crystal  functional  remark  n-type SBH [eV]
Pt3In/α-Ga2O3 (0001) metal-semiconductor junction  ML-r²SCAN with HSE06 band edges  this method failed a lab check  1.60